Output of a DFT surrogate for real and hypothetical materials (not first-principles results).

Crystal; Symmetry; System; Functional; Remark; Result
ZnS(110) covered by YSn₃; -; -; ML-DFT-r2SCAN; -; interface energy -0.28 J/m²
amorphous Ge19Si32Se24Te25; -; -; ML-r²SCAN with HSE06's shift; "a learned potential made the glass; this method failed a lab check"; predicted Tauc gap 1.09 eV
a-SiO₂/(Ca,B)O_x/a-HfO₂ (Ca:B = 75:25 in the interlayer); -; -; ML-DFT-r2SCAN; "a learned potential made the glass; this method failed a lab check; the HfO2 is largely crystalline"; threshold shift -0.719 V
BaCa₂As₂; P-3m1, no. 164; point defect C(As); ML-r²SCAN with HSE06 band edges; further charges may be stable; transition level above valence band (0/-1) 1.13 eV
NaInSi2P4; I-4; B on Si's site; an ML model of the study of a defect (r²SCAN, against HSE06's band edges); further charges may be stable; defect's formation energy in mid-gap, under the growth that favours it 1.44 eV
La₃NbO₇; Amm2, no. 38; -; ML-DFT-r2SCAN; -; electron effective mass 1.97 electron masses
ThPt₅Ge₃; Pnma, no. 62; -; ML-DFT-r2SCAN; -; formation energy -0.76 eV per atom
Fr2Hg3Sn2S8; Cm; -; ML-r²SCAN+rVV10; -; electron effective mass 0.30 electron masses